Ni2.7Fe0.3Sn4 possesses an ML-estimated volume per atom of 16.8 Å³. Rb2ZnNiGe3Se9 possesses an ML-estimated band-gap energy of 1.8 eV. SrHg(O2)2 possesses an ML-estimated bulk modulus B of 88 GPa. Ag2Mo3Se4 possesses an ML-estimated Poisson's ratio of 0.28. In3Os possesses an ML-estimated lattice part of the thermal conductivity of 8.0 W/(m K). Cs2NaTbBr6 possesses an ML-estimated band-gap energy of 6.0 eV. CuO6Sr2Te0.66W0.34 possesses an ML-estimated θ_D of 412 K. In5B3 possesses an ML-estimated elastic constant C44 of 27.3 GPa. NaPd2As2 possesses an ML-estimated θ_D of 245 K. ZnSiTe3 possesses an ML-estimated band-gap energy of 2.2 eV. CaFe2 possesses an ML-estimated bulk modulus B of 73 GPa. BiS0.86Se0.14I possesses an ML-estimated formation enthalpy of -0.41 eV/atom.